A fitted model's guesses for possibly hypothetical materials.

Formula & Symmetry & Method & Remark & Result \\
\hline
Ba3ZnPa2O9 & C2 & ML-r2SCAN meta-GGA & - & valence-band hole effective mass 1.62 mₑ \\
AlGaAs$_{2}$(001) covered by Pd$_{3}$B & - & ML-r2SCAN meta-GGA & - & interfacial energy γ 0.42 J/m² \\
NaCuF$_{3}$ perovskite & - & ML-HSE06 hybrid DFT & - & estimated E$_{gap}$ 4.73 eV \\
BaSnO3/Sr0.5Pb0.5SnO3 on SrTiO3(001) & - & an ML model of a dielectric-dependent hybrid+SOC & this method failed a lab check & E$_{c}$(Sr$_{0.5}$Pb$_{0.5}$SnO$_{3}$) - E$_{c}$(BaSnO$_{3}$) 0.88 eV \\
c-BN(110) covered by Zr$_{5}$Pb$_{3}$ & - & ML-r2SCAN meta-GGA & - & interfacial energy γ 2.68 J/m² \\
film of Tl(0001) on HfC(110) & - & ML-r²SCAN+rVV10 & this method failed a lab check & work of separation 2.09 J/m² \\
Sr$_{2}$Si$_{3}$ & No. 14 & ML-r²SCAN+rVV10 & - & shear modulus G 32.2 GPa \\
C$_{6}$H$_{6}$ClCuYO$_{3}$ & No. 2 & ML-r²SCAN+rVV10 & - & effective mass of electrons 16.8 mₑ \\